At the ML-r2SCAN level, Pb2In4O9F2 (space group C2/m) shows an electron polaron coupling constant α of 1.1.

According to ML-r2SCAN, Tl$_3$PbAl$_7$O$_{13}$ (space group R3c, rhombohedral) has an elastic stiffness constant C$_{12}$ of 39 GPa.